Neural-network predictions for possibly hypothetical materials (not calculations)

ML-r2SCAN+rVV10 with HSE06 band edges run on TlGeSe3 in No. 1, selenium-on-thallium antisite, under the most favorable growth conditions for the defect (remark: further charges may be stable) finished: formation energy ΔEf with the Fermi level at the center of the bandgap = 0.91 eV
ML-r2SCAN with HSE06 band edges run on Sr6TiO8 in No. 225, cobalt atom occupying a titanium lattice site, under the most favorable growth conditions for the defect (remark: further charges may be stable) finished: formation energy ΔEf with the Fermi level at the center of the bandgap = 0.46 eV
an ML model of the study of a defect (r2SCAN+rVV10, against HSE06's band edges, with one trapped carrier's self-interaction removed) run on ordered Cd0.2Zn0.8S in No. 82, phosphorus atom occupying a sulfur lattice site (remark: further charges may be stable) finished: mid-gap defect formation energy in the most favourable chemical-potential limit = 0.85 eV
ML-r2SCAN with HSE06 band edges run on Ge7Si25 in No. 1, arsenic atom occupying a germanium lattice site, under the most favorable growth conditions for the defect (remark: further charges may be stable) finished: formation energy ΔEf with the Fermi level at the center of the bandgap = 0.39 eV
ML-r2SCAN+rVV10 with HSE06 band edges run on Ag2As3 in No. 12, strontium atom occupying a silver lattice site, under the most favorable growth conditions for the defect (remark: further charges may be stable) finished: formation energy ΔEf with the Fermi level at the center of the bandgap = 1.41 eV
ML-r2SCAN with HSE06 band edges run on Ca7NbSi4O17F in Pc, V on Si's site, in the growth that favours it most (remark: further charges may be stable) finished: formation energy ΔEf with the Fermi level at the center of the bandgap = 0.22 eV
an ML model of the study of a defect (r2SCAN, against HSE06's band edges) run on CuHg2AlSe4 in I-4, interstitial Li (remark: further charges may be stable) finished: mid-gap defect formation energy in the most favourable chemical-potential limit = 0.31 eV
ML-r2SCAN with HSE06 band edges run on LaYLu2Te6 in C2/c, Y vacancy, in the growth that favours it most (remark: further charges may be stable) finished: formation energy ΔEf with the Fermi level at the center of the bandgap = 1.53 eV